According to an ML model of a dielectric-dependent hybrid with spin–orbit coupling, the PbSnO$_{3}$–BaSn$_{0.5}$Ge$_{0.5}$O$_{3}$ heterointerface, strained to SrTiO$_{3}$ (001) (remark: this method failed a lab check) has a hole barrier from the first layer into the second of 0.7 eV.